## GaHg3Bi4AsS13 (C2)
ML-r²SCAN+rVV10 results
heat of formation: -0.32 eV per atom

## SrAl2Si2O8 (P21/c)
ML-r²SCAN results
heat of formation: -3.27 eV per atom

## Mo2GeSn (P-3m1)
ML-r²SCAN results
heat of formation: 0.10 eV per atom

## MoNiIr (No. 44)
ML-r²SCAN results
heat of formation: -0.18 eV per atom